Estimated by a model fitted to DFT

Q: What does estimated HSE06 give for Sc on Zr's site next to interstitial C in monoclinic ZrO2 in P21/c?
A: The pairing energy (isolated defects minus complex) for Sc(Zr)⁻ + C(i)⁰ → (Sc(Zr)-C(i))⁻ is 0.34 eV.